Zr7TiBi3 in C2/m, No. 12; ML-DFT (r2SCAN); largest principal value of ωp: 2.15 eV
BaMnF4 in I4/mcm, No. 140; ML-r2SCAN+U; fractional change in magnetic moment per fractional change in volume: 0.02
Tl2Cu2ZrS4 in C2/m, No. 12; ML-r2SCAN shifted to the HSE06 gap; photon energy at which the direct absorption coefficient reaches 10 μm⁻¹: 2.32 eV
(011) CuInTiSe3 surface in Cmcm, No. 63; ML-DFT (r2SCAN); mean in-plane tensile surface stress: 0.10 N/m
Zr2IrZn in Amm2, No. 38; ML-DFT (r2SCAN); largest principal value of ωp: 3.76 eV
Sc3Pd12Mg in P42/mmc; ML-DFT (r2SCAN); unscreened intraband plasma energy: 4.14 eV
O2Al2SeS3 in C2, No. 5, for T = 300 K; ML-DFT (r2SCAN); frequency at 90% cumulative lattice thermal conductivity: 249 cm^-1
IrPt5 in C2/m; ML-DFT (r2SCAN); spectral extent of optical hyperbolicity: 0.000 eV